In place of calculations or measurements, all entries below give a machine-learned model's estimate of what the named method would yield. Some random noise has been added.

With ML-r2SCAN+rVV10, the relaxed separation work (lower of the values for leaving the impurity on the film or on the substrate) for Hf-terminated SrHfO₃(101) covered first with B at 0.19 monolayer coverage and then with Rh(111) (remark: this method failed a lab check: a work of adhesion's change between two substrates) is 2.4 J/m^2.
Question: For the Au(001)/IrO₂(101) interface with 5.1 O atoms per square nanometre (remark: not checked against measurements), what is the relaxed work of separation (cost per unit area of detaching the film, with the impurity on the more favourable face) in ML-r²SCAN? Answer: about 1.15 J/m^2.
In this work, the dopant segregation energy (best interface site relative to the semiconductor interior, negative if the interface is preferred) for the amorphous Ta₀.₇La₀.₃O₂.₂/Si(100) heterointerface hosting one F atom in an interstitial position (remark: an idealized interface; a learned potential made the glass) at the ML-r²SCAN level is -2.0 eV.
Q: What is the ML-r2SCAN+rVV10 relaxed adhesion energy (work per area to split the interface, minimized over which surface keeps the impurity) for the Al(111)/N-terminated Ti₃AlN(001) interface with 3.0e14 O atoms per square centimetre (remark: this method has passed no lab check, and failed one on pairs that react)? A: about 1.56 J/m^2.
The table lists the ML-r²SCAN work of separation (relaxed separated slabs minus the joined interface, per unit area, with the impurity on its preferred side) for Ru(0001)/SrF₂(111) with Mn at 3/4 monolayer coverage between film and substrate (remark: not checked against measurements) as 0.9 J/m^2.
ML-r²SCAN puts the relaxed film-substrate work of separation for Ir(001) on Nb₂C(01-11) with 10.7 N atoms per square nanometre where the two meet (remark: not checked against measurements) at 2.0 J/m^2.
Method: ML-r²SCAN; property: segregation energy; structure: As on a host lattice site at the interface of WSi₂ on Si(100) (remark: an idealized interface); value: -1.3 eV.
For the relaxed separation energy per unit area for Sb(0001) in contact with Hf-terminated HfB₂(0001) across an interface containing Cl at a dose of 4.9e14 cm^-2 (remark: not checked against measurements), the ML-r²SCAN value is 0.28 J/m^2.
